Values estimated by a neural network for materials that may not exist (not calculations)

ML-r²SCAN + SOC run on Rb2(OH)I (P-4) finished: SOC-induced spin-splitting parameter α (conduction band) = 0.0667 eV Å
ML-r²SCAN + SOC run on TlTbMo₂O₈ (P3̄m1, no. 164) finished: SOC-induced spin-splitting parameter α (conduction band) = 0.0000 eV Å
ML-r²SCAN + SOC run on Rb3LaY2O6 (C2/m) finished: SOC-induced spin-splitting parameter α (conduction band) = 0.0000 eV Å
ML-r²SCAN + SOC run on ordered SrYAl₁.₅Ga₁.₅O₇ (Cmm2, no. 35) finished: SOC-induced spin-splitting parameter α (conduction band) = 0.0447 eV Å
ML-r²SCAN + SOC run on Cs₄MnBrCl₅ (Pnma, no. 62) finished: SOC-induced spin-splitting parameter α (conduction band) = 0.0000 eV Å
ML-r²SCAN + SOC run on AlIr(AsO₃)₂ (R3̄, no. 148) finished: SOC-induced spin-splitting parameter α (conduction band) = 0.0000 eV Å
ML-r²SCAN + SOC run on KGe₂As₃Pb₁₆O₂₈ (P2₁/m, no. 11) finished: SOC-induced spin-splitting parameter α (conduction band) = 0.0000 eV Å
ML-r²SCAN + SOC run on Tl₃Y₃HfTe₈ (R3̄m, no. 166) finished: SOC-induced spin-splitting parameter α (conduction band) = 0.0000 eV Å
ML-r²SCAN + SOC run on O₈H₈Cd₂N₁₆ (P2₁/c, no. 14) finished: SOC-induced spin-splitting parameter α (conduction band) = 0.0000 eV Å
ML-r²SCAN + SOC run on C3H5CuIN3S (P21/c) finished: SOC-induced spin-splitting parameter α (conduction band) = 0.0000 eV Å
ML-r²SCAN + SOC run on NaK₂VSe₄ (P4̄2m, no. 111) finished: SOC-induced spin-splitting parameter α (conduction band) = 0.0624 eV Å
ML-r²SCAN + SOC run on Ba₃Os₂O₁₀ (C2/m, no. 12) finished: SOC-induced spin-splitting parameter α (conduction band) = 0.0000 eV Å
ML-r²SCAN + SOC run on BaGaF₅ (P1̄, no. 2) finished: SOC-induced spin-splitting parameter α (conduction band) = 0.0000 eV Å
ML-r²SCAN + SOC run on LiAgMgBr₄ (Imma, no. 74) finished: SOC-induced spin-splitting parameter α (conduction band) = 0.0000 eV Å
ML-r²SCAN + SOC run on La₂CdO₂Se₂ (P4₂/nmc, no. 137) finished: SOC-induced spin-splitting parameter α (conduction band) = 0.0000 eV Å
ML-r²SCAN + SOC run on Ra2SeO (R-3m) finished: SOC-induced spin-splitting parameter α (conduction band) = 0.0000 eV Å
ML-r²SCAN + SOC run on C₁₀H₁₀FNO₄ (P2₁/m, no. 11) finished: SOC-induced spin-splitting parameter α (conduction band) = 0.0000 eV Å
ML-r²SCAN + SOC run on Tl₂Mg₃Cl₈ (C2/m, no. 12) finished: SOC-induced spin-splitting parameter α (conduction band) = 0.0000 eV Å
ML-r²SCAN + SOC run on K₂Sm₂Ga₆Te₈Se₃ (P4/nnc, no. 126) finished: SOC-induced spin-splitting parameter α (conduction band) = 0.0000 eV Å
ML-r²SCAN + SOC run on Sr3Si8SnO20 (P-1) finished: SOC-induced spin-splitting parameter α (conduction band) = 0.0000 eV Å
ML-r²SCAN + SOC run on RbKTe5 (Cm) finished: SOC-induced spin-splitting parameter α (conduction band) = 0.2321 eV Å
ML-r²SCAN + SOC run on MgAl₂SO₆ (C2/c, no. 15) finished: SOC-induced spin-splitting parameter α (conduction band) = 0.0000 eV Å
ML-r²SCAN + SOC run on AgPb₂Nb₃O₁₀ (I4₁/amd, no. 141) finished: SOC-induced spin-splitting parameter α (conduction band) = 0.0000 eV Å
ML-r²SCAN + SOC run on Rb2BaTa2O7 (I4/mmm) finished: SOC-induced spin-splitting parameter α (conduction band) = 0.0000 eV Å
ML-r²SCAN + SOC run on BaZr(AsO4)2 (C2/m) finished: SOC-induced spin-splitting parameter α (conduction band) = 0.0000 eV Å
ML-r²SCAN + SOC run on SrGaSiH (F-43m) finished: SOC-induced spin-splitting parameter α (conduction band) = 0.1266 eV Å
ML-r²SCAN + SOC run on InLu(CO₃)₂ (C2/c, no. 15) finished: SOC-induced spin-splitting parameter α (conduction band) = 0.0000 eV Å
ML-r²SCAN + SOC run on Tl₄BaSn₃F₁₂ (Im3̄, no. 204) finished: SOC-induced spin-splitting parameter α (conduction band) = 0.0000 eV Å
ML-r²SCAN + SOC run on Si₈H₆N₂F₂ (P1̄, no. 2) finished: SOC-induced spin-splitting parameter α (conduction band) = 0.0000 eV Å
ML-r²SCAN + SOC run on Ca₄PdO₆ (R3̄c, no. 167) finished: SOC-induced spin-splitting parameter α (conduction band) = 0.0000 eV Å
ML-r²SCAN + SOC run on Na6Sr2MgCl12 (C2/c) finished: SOC-induced spin-splitting parameter α (conduction band) = 0.0000 eV Å
ML-r²SCAN + SOC run on BaAuF₅ (P1̄, no. 2) finished: SOC-induced spin-splitting parameter α (conduction band) = 0.0000 eV Å